Estimates for ideal, clean interfaces

{"compound": "Na (110) coating on α-MoB-structured WB (112)", "method": "surrogate r2SCAN+rVV10", "remark": "this method has passed no lab check, and failed one on pairs that react", "ideal work of separation (W_sep) [J/m2]": 1.48}
{"compound": "hexagonal MnBi (10-10) deposited on monoclinic ScTaO4 (110)", "method": "surrogate r2SCAN+rVV10", "remark": "this method failed a lab check: work of separation", "separation work [J/m2]": 0.35}
{"compound": "cubic TiC (100) deposited on orthorhombic YGe3 (010)", "method": "surrogate r2SCAN+rVV10", "separation work [J/m2]": 2.28}
{"compound": "Pnma Ca2Si(011) on P42/mmc PtS(112)", "method": "surrogate r2SCAN+rVV10", "separation work [J/m2]": 2.58}